Output of a DFT surrogate for known or invented materials (not calculations).

With ML-DFT-HSE06, we obtain for FeOs3Ir4 (space group C2/m) a predicted band gap of 0.00 eV.